Surrogate-model predictions

Within surrogate hybrid DFT (HSE06), Hf on C's site next to Ta on Si's site in 4H-SiC (P63mc) (remark: shallow levels aren't counted) is found to have a (2+/+) charge transition level above the VBM of 1.05 eV.

N on O's site next to Zn on Zr's site in monoclinic ZrO2 (P21/c) was studied in ML-hybrid DFT (HSE06) (remark: shallow levels aren't counted), where its (6+/5+) charge transition level above the VBM equals 0.1 eV.